Neural-network predictions for possibly hypothetical materials.

[ML-r2SCAN+U] Mn2ZrGe4O12 (space group P4/nbm) (remark: without LO-TO splitting): highest zone-center phonon = 878 cm⁻¹